1. cubic Ca4P6N12Se (I-43m), nitrogen–selenium anti-site defect pair, charge: 0: ML-r2SCAN formation energy of a close antisite pair 4.77 eV
2. a-Ga15As18Se58S9 (at.%): ML-r2SCAN+D3 (remark: a learned potential made the glass) predicted gap without tail states 1.59 eV
3. monoclinic InGeSiSb (Cc), Al_Si: ML-HSE06 (remark: further charges may be stable) acceptor level (0/-) above Ev 0.00 eV
4. orthorhombic HgYCsSe3 (Cmcm): ML-HSE06 predicted energy gap 2.32 eV
5. triclinic LaRb3P2S8 (P1): ML-HSE06 predicted energy gap 3.38 eV
6. amorphous Te33As10Si21Ga30S6: ML-HSE06 (remark: a learned potential made the glass) predicted gap without tail states 1.83 eV
7. tetragonal Ga4Sc3Si3N3O11 (P4mm): ML-HSE06 predicted energy gap 2.77 eV
8. orthorhombic WPtO4 (P21212): ML-r2SCAN+U predicted energy gap 0.89 eV
9. Ta0.9Ga0.1O2.4/Si: ML-r2SCAN with hybrid band edges (remark: a learned potential made the glass; this method failed a lab check) electron barrier height 0.64 eV
10. monoclinic Sc2Ag3LaTe6 (C2/m): ML-r2SCAN+rVV10 conduction-band effective mass 0.85 m₀
11. CdTe (110) (F-43m) covered by InGaZnO4 (11-20) (R3m): ML-r2SCAN+rVV10 with HSE06 band edges valence band offset Ev(InGaZnO4) − Ev(CdTe) -1.91 eV
12. rhombohedral Hf3Li4S8 (R-3m): ML-HSE06 predicted energy gap 2.08 eV
13. Sr5SeS4 (C2/m): ML-HSE06 high-frequency dielectric constant 4.32
14. Ba7SrTa32O88 (P312), (0001) surface, from the bulk band edges: ML-HSE06 ionization energy 6.30 eV
15. amorphous Nb54Ti46 alloy (at.%): ML-r2SCAN (remark: a learned potential made the glass) per-atom formation energy 0.16 eV per atom
16. orthorhombic GaGeB2Mo3C2 (Immm): ML-r2SCAN enthalpy of formation -0.13 eV per atom